Crystal & Symmetry & Case & Method & Remark & Result \\
\hline
hexagonal tungsten diboride (0001)/hexagonal tantalum diboride (10$\bar{1}$1) stack & - & - & ML-r2SCAN+rVV10 & this method failed a lab check & W$_{sep}$ 4.72 J/m^2 \\
rhombohedral Dy$_{5}$Sb$_{4}$S & R$\bar{3}$m, rhombohedral & - & ML-DFT-r2SCAN & 4f levels left out & estimated band gap 0.00 eV \\
Ti3Fe8Au & P3m1 & - & ML-DFT-r2SCAN & - & G 79 GPa \\
titanium dioxide (101) (I4$_{1}$/amd) with a cubic barium fluoride (110) overlayer & - & - & ML-r2SCAN+rVV10 with HSE06 band edges & - & valence band offset ΔE$_{v}$ (positive if lower in TiO$_{2}$) -1.82 eV \\
rhombohedral AgScS$_{2}$ & R$\bar{3}$m, rhombohedral & Ag$_{\mathrm{Sc}}$, in the growth limit that most favours this defect & ML-r2SCAN with HSE06 band edges & further charges may be stable & ΔH$_{f}$ (E$_{F}$ = E$_{VBM}$ + E$_{g}$/2) 0.76 eV \\
tungsten in contact with aluminum nitride (0001) & - & - & ML-r2SCAN with HSE06 band edges & this method failed a lab check & Φ$_{Bn}$ 2.81 eV \\
tetragonal RbBa$_{2}$AcF$_{8}$ & I$\bar{4}$m2, tetragonal & - & ML-DFT-HSE06 & - & electronic contribution to the dielectric constant 2.18 \\
hexagonal Si$_{5}$Fe$_{3}$ & P$\bar{6}$m2, hexagonal & - & ML-DFT-r2SCAN & - & formation energy -0.08 eV atom⁻¹ \\
ZrY & P63/mmc & - & ML-DFT-r2SCAN & - & formation energy 0.07 eV atom⁻¹ \\
monoclinic Al$_{4}$Ag$_{4}$Te$_{3}$Se$_{2}$O$_{3}$ & C2, monoclinic & - & ML-r2SCAN and r2SCAN+rVV10 & - & electronic contribution to the dielectric constant 6.29 \\
zirconium carbide (100)/1L-MoSe$_{2}$ junction & - & - & ML-r2SCAN+rVV10 with HSE06 band edges & this method failed a lab check & Φ$_{Bn}$ 0.34 eV \\
hexagonal barium aluminate (0001) with a tetragonal silver pertechnetate (112) overlayer & - & - & ML-r2SCAN+rVV10 with HSE06 band edges & - & valence band offset ΔE$_{v}$ (positive if lower in BaAl$_{2}$O$_{4}$) -0.10 eV \\
Ta3Lu on amorphous SiO2 & - & - & ML-DFT-r2SCAN & a learned potential made the glass; this method failed a lab check & effective gate work function φ$_{m}$,eff 3.48 eV \\
orthorhombic AlGe$_{4}$ & Cmcm, orthorhombic & (0 1 1) facet & ML-DFT-r2SCAN & - & vacuum work function 4.59 eV \\
Fr2PdH4 & P42/mnm & at 300 K & ML-DFT-r2SCAN & - & κ$_{L}$ (isotopically pure) 1.25 W/mK \\
monoclinic HgZn$_{15}$O$_{16}$ & Cm, monoclinic & H$_{\mathrm{i}}$ & ML-r2SCAN with HSE06 band edges & further charges may be stable & (0/−) thermodynamic transition level above the valence band edge 2.44 eV \\